Machine-learning estimates, not calculations

monoclinic hafnium(IV) oxide, Y-Li pair (Y_{Hf}–Li_{i}); ML-HSE06 (remark: shallow levels aren't counted); transition level below conduction band (0/-1) 0.11 eV